Estimates for ideal, clean interfaces

Calculations on P21/c LaVO4(010) on P-3m1 SnSe2(0001) with ML-r²SCAN+rVV10 yield an interface separation energy of 0.24 J m-2.